Estimates from a network trained on simulations for real and hypothetical materials:

With ML-r²SCAN+rVV10, we obtain for MoTe2 monolayer supported on Zr (0001) a work of separation without relaxation of 1.67 J m-2.
With ML-r2SCAN meta-GGA, we obtain for PdY3B7 (Cmcm) a rigidity modulus of 132 GPa.
Calculations on Ru2CaGeP (I4mm) with ML-HSE06 hybrid DFT yield an estimated band-gap energy of 0.00 eV.
Calculations on Na substituting for Al in Al3LaO6 (Ia-3) with an ML model of the study of a defect (r²SCAN, against HSE06's band edges) (remark: further charges may be stable) yield an energy of formation of the defect with the Fermi energy at the gap centre, in the growth limit that favours it of 0.51 eV.
Calculations on Sc2Co2BeN4 (Cm) with ML-r2SCAN meta-GGA yield an electron effective mass of 1.45 m_0.
With ML-r²SCAN+rVV10, we obtain for HgAs2Cl2 (P1) an estimated band-gap energy of 1.86 eV.
Calculations on RhNi2La3As3 (Cmcm) with ML-r2SCAN meta-GGA yield a rigidity modulus of 41.9 GPa.
Calculations on Hf0.82Ti0.1Ta0.08O2.04 glass with ML-r2SCAN meta-GGA (remark: a learned potential made the glass) yield an εs of 19.9.
Calculations on Au-doped Cu at 850 K with ML-r2SCAN meta-GGA yield a ΔG_seg (bulk → GB) of -0.32 eV.
With ML-r²SCAN+rVV10 with HSE06 band edges, we obtain for Pm-3m MgPd(100) on Pmn21 Cu2CdSiS4(110) (remark: this method failed a lab check) an n-type Schottky barrier height of 1.02 eV.
Calculations on amorphous SiO2/HfO2 with an oxide layer of 75% In and 25% Ga with ML-r2SCAN meta-GGA (remark: a learned potential made the glass; this method failed a lab check; the HfO2 is largely crystalline) yield a change in threshold voltage of -0.109 V.
With ML-r2SCAN meta-GGA, we obtain for SiO2/HfO2 (amorphous, oxide dipole layer with Ag/U = 75/25) (remark: a learned potential made the glass; this method failed a lab check; the HfO2 is largely crystalline) a change in threshold voltage of -0.714 V.